Properties predicted by machine learning (not simulated directly)

Crystal & Symmetry & System & Method & Remark & Result \\
\hline
YSe/CdTe (001) interface & - & - & ML-r²SCAN & - & energy per unit interface area -0.44 J/m^2 \\
orthorhombic HfScTaC$_3$ & No. 58 & - & ML-PBEsol & - & intrinsic resistivity at 300 K 22.7 μΩ·cm \\
SrSnS3 & Pnma & interstitial H & ML-DD-RSH-CAM & further charges may be stable & (+1/0) charge transition level above the VBM 1.82 eV \\
Al$_x$Ga$_{1-x}$N (x = 0.1875)–In$_x$Ga$_{1-x}$N (x = 0.0625) heterointerface, (0001) orientation, at the in-plane lattice constant of AlN & - & - & ML-HSE06+SOC & this method failed a lab check & ΔE$_v$ (Al$_{0.1875}$Ga$_{0.8125}$N relative to In$_{0.0625}$Ga$_{0.9375}$N) -0.30 eV \\
amorphous Ta70B24Au6 oxide & - & - & ML-r²SCAN & a learned potential made the glass & static relative permittivity 15.1 \\
1L WS$_2$–Y$_{0.9}$Al$_{0.1}$O$_{1.5}$ interface & - & - & ML-r²SCAN with hybrid band edges & a learned potential made the glass; this method failed a lab check & ΔE$_c$ (Y$_{0.9}$Al$_{0.1}$O$_{1.5}$ relative to WS$_2$) 3.14 eV \\
Zr & Im-3m & dilute Co solute & ML-r²SCAN & - & heat of solution ΔH$_{sol}$ from the pure element 0.60 eV \\
Cu2ZnAlTe4 & I-42m & - & ML-r²SCAN+rVV10 & - & predicted VBM–CBM gap 0.00 eV \\